{"formula": "Mg3WN4 (230)", "sg": "Pmn2_1, #31", "xc": "ML-r2SCAN+rVV10", "specific surface energy [J m-2]": 1.52}
{"formula": "Sr3IrS6 (011)", "sg": "P2_1/c, #14", "xc": "ML-r2SCAN meta-GGA", "specific surface energy [J m-2]": 0.51}
{"formula": "Ni2WO4(O2)", "sg": "Pc", "case": "(010) surface", "xc": "ML-r2SCAN meta-GGA", "specific surface energy [J m-2]": 1.01}
{"formula": "Rb2MnAs2 (100)", "sg": "Ibam, #72", "xc": "ML-r2SCAN meta-GGA", "specific surface energy [J m-2]": 0.18}
{"formula": "Nb9B2Sb (0001)", "sg": "P-3c1, #165", "xc": "ML-r2SCAN meta-GGA", "specific surface energy [J m-2]": 2.09}
{"formula": "BaCdO2 (001)", "sg": "I4_1/amd, #141", "xc": "ML-r2SCAN meta-GGA", "specific surface energy [J m-2]": 0.47}
{"formula": "Ge15CdO16 (010)", "sg": "Cc, #9", "xc": "ML-r2SCAN meta-GGA", "specific surface energy [J m-2]": 0.31}
{"formula": "TiRuGe", "sg": "Ima2", "case": "(121) surface", "xc": "ML-r2SCAN meta-GGA", "specific surface energy [J m-2]": 1.97}
{"formula": "sodium digermanate (111)", "sg": "C2/m, #12", "xc": "ML-r2SCAN meta-GGA", "specific surface energy [J m-2]": 0.67}
{"formula": "Ti3GeO7 (100)", "sg": "P2_1/m, #11", "xc": "ML-r2SCAN meta-GGA", "specific surface energy [J m-2]": 0.44}
{"formula": "LaIn2Bi (111)", "sg": "P4/mmm, #123", "xc": "ML-r2SCAN meta-GGA", "specific surface energy [J m-2]": 0.55}
{"formula": "Cu2CdGe3S8 (11-1)", "sg": "C2, #5", "xc": "ML-r2SCAN meta-GGA", "specific surface energy [J m-2]": 0.43}